Values estimated by a neural network for materials that may not exist.

At the ML-r²SCAN+rVV10 level, the (010) surface of orthorhombic Be$_{3}$Se$_{2}$S (Cmc2$_{1}$) shows an estimated band gap energy at the crystal face of 3.28 eV.